ML-r2SCAN+rVV10 gives Pb(111) on Sr-ended SrHfO3(010) (orthorhombic perovskite structure) (remark: this method failed a lab check) a W_sep of 0.5 J/m².
ML-r2SCAN+rVV10 gives the Mo(110)/Co2Si-type Ni2Si(100) interface (remark: this method failed a lab check) a W_sep of 4.4 J/m².
ML-r2SCAN+rVV10 predicts that the Bi(0001)/TiAl-terminated antiperovskite-type Ti3AlC(111) interface (remark: this method failed a lab check) has a W_sep of 1.6 J/m².
ML-r2SCAN+rVV10 predicts that the NiAl(110)/Ta-terminated TaN(0001) (ε-TaN type) interface (remark: this method failed a lab check) has a W_sep of 4.9 J/m².
ML-r2SCAN+rVV10 predicts that the CuAu(101)/rock salt-type VC(001) interface (remark: this method failed a lab check) has a W_sep of 2.0 J/m².
ML-r2SCAN+rVV10 predicts that the Cr(110)/zircon-type YVO4(100) interface (remark: this method failed a lab check) has a W_sep of 1.5 J/m².
ML-r2SCAN+rVV10 gives the Rh(001)/rock salt-type NbC(110) interface (remark: this method failed a lab check) a W_sep of 5.1 J/m².
ML-r2SCAN+rVV10 predicts that Ga(010) on Ti-ended Ti2SnC(0001) (211 MAX structure) (remark: this method failed a lab check) has a W_sep of 3.7 J/m².
ML-r2SCAN+rVV10 gives the Ir(111)/MnP-type NiGe(210) interface (remark: this method failed a lab check) a W_sep of 3.3 J/m².
ML-r2SCAN+rVV10 predicts that the Hf(0001)/X2 oxyorthosilicate-type Y2SiO5(−111) interface (remark: this method failed a lab check) has a W_sep of 1.7 J/m².
ML-r2SCAN+rVV10 gives Ag(111) on TiAl-ended Ti3AlC(111) (antiperovskite structure) (remark: this method failed a lab check) a W_sep of 3.0 J/m².
ML-r2SCAN+rVV10 predicts that the Nb(110)/fluorite-type BaF2(111) interface (remark: this method failed a lab check) has a W_sep of 0.7 J/m².
ML-r2SCAN+rVV10 gives the Sb(0001)/Al-terminated 211 MAX-type Ta2AlC(0001) interface (remark: this method failed a lab check) a W_sep of 1.0 J/m².
ML-r2SCAN+rVV10 gives the Nb(110)/C-terminated antiperovskite-type Ti3AlC(111) interface (remark: this method failed a lab check) a W_sep of 5.1 J/m².
ML-r2SCAN+rVV10 predicts that Sn(100) on Si-ended Mo5Si3(110) (W5Si3 structure) (remark: this method failed a lab check) has a W_sep of 1.5 J/m².
ML-r2SCAN+rVV10 gives the Cu(111)/Ti-terminated 211 MAX-type Ti2GaC(0001) interface (remark: this method failed a lab check) a W_sep of 4.3 J/m².
ML-r2SCAN+rVV10 gives the CuAu(101)/orthorhombic perovskite-type CaTiO3(100) interface (remark: this method failed a lab check) a W_sep of 0.8 J/m².
ML-r2SCAN+rVV10 gives the Cd(0001)/rhombohedral oxyfluoride-type YOF(0001) interface (remark: this method failed a lab check) a W_sep of 0.4 J/m².
ML-r2SCAN+rVV10 predicts that the Ru(0001)/anti-rutile-type Ti2N(101) interface (remark: this method failed a lab check) has a W_sep of 3.9 J/m².
ML-r2SCAN+rVV10 predicts that the AgMg(110)/rhombohedral perovskite-type LaAlO3(11−20) interface (remark: this method failed a lab check) has a W_sep of 1.1 J/m².
ML-r2SCAN+rVV10 predicts that Pb(001) on LaScO3(100) (orthorhombic perovskite structure) (remark: this method failed a lab check) has a W_sep of 0.6 J/m².
ML-r2SCAN+rVV10 predicts that the Sn(100)/GeO2(0001) (quartz type) interface (remark: this method failed a lab check) has a W_sep of 0.3 J/m².
ML-r2SCAN+rVV10 gives the Fe(110)/delafossite-type PtCoO2(11−20) interface (remark: this method failed a lab check) a W_sep of 3.5 J/m².
ML-r2SCAN+rVV10 gives Cd(0001) on Si2N2O(110) (sinoite structure) (remark: this method failed a lab check) a W_sep of 1.0 J/m².
ML-r2SCAN+rVV10 predicts that the Sb(0001)/W-terminated CuAl2-type W2B(001) interface (remark: this method failed a lab check) has a W_sep of 2.1 J/m².
ML-r2SCAN+rVV10 gives the Au(001)/scheelite-type CaMoO4(001) interface (remark: this method failed a lab check) a W_sep of 0.5 J/m².
ML-r2SCAN+rVV10 gives Au(001) on WO3(−101) (monoclinic tungsten trioxide structure) (remark: this method failed a lab check) a W_sep of 0.4 J/m².
ML-r2SCAN+rVV10 predicts that the Ta(110)/rock salt-type VN(001) interface (remark: this method failed a lab check) has a W_sep of 3.2 J/m².
ML-r2SCAN+rVV10 gives the Ru(0001)/rock salt-type TiN(110) interface (remark: this method failed a lab check) a W_sep of 4.0 J/m².
ML-r2SCAN+rVV10 predicts that the Cu(001)/berlinite-type GaPO4(01−12) interface (remark: this method failed a lab check) has a W_sep of 1.0 J/m².
ML-r2SCAN+rVV10 gives the Cd(0001)/anti-anatase-type Mo2N(001) interface (remark: this method failed a lab check) a W_sep of 1.9 J/m².
ML-r2SCAN+rVV10 predicts that the Al(001)/K-terminated cubic perovskite-type KMgF3(001) interface (remark: this method failed a lab check) has a W_sep of 0.2 J/m².